Neural-network predictions (not simulated directly)

Calculations on melt-quenched amorphous 37.5Al2O3-52.9HfO2-9.6La2O3 (mol%) with ML-r2SCAN+rVV10 (remark: a learned potential made the glass) yield a mean coordination of the cations of 5.54.
With ML-r2SCAN+rVV10, we obtain for melt-quenched amorphous 77.2HfO2-16.9ZrO2-4.2Ta2O5-1.6Sc2O3 (mol%) (remark: a learned potential made the glass) a mean coordination of the cations of 6.42.
With ML-r2SCAN+rVV10, we obtain for melt-quenched amorphous 55SiO2-45HfO2 (mol%) (remark: a learned potential made the glass) a mean coordination of the cations of 4.84.
With ML-r2SCAN+rVV10, we obtain for melt-quenched amorphous 64.2SiO2-28.9ZrO2-7Al2O3 (mol%) (remark: a learned potential made the glass) a mean coordination of the cations of 4.49.
Calculations on melt-quenched amorphous 46.2Al2O3-46.2GeO2-7.7In2O3 (mol%) with ML-r2SCAN+rVV10 (remark: a learned potential made the glass) yield a mean coordination of the cations of 4.73.
With ML-r2SCAN+rVV10, we obtain for melt-quenched amorphous 77.3SiO2-14.7Al2O3-4.9B2O3-3.1La2O3 (mol%) (remark: a learned potential made the glass) a mean coordination of the cations of 4.09.
Calculations on melt-quenched amorphous 50SiO2-41.3ZrO2-8.7B2O3 (mol%) with ML-r2SCAN+rVV10 (remark: a learned potential made the glass) yield a mean coordination of the cations of 4.58.
With ML-r2SCAN+rVV10, we obtain for amorphous Si48Ba41P11 oxide (remark: a learned potential made the glass) a mean coordination of the cations of 5.50.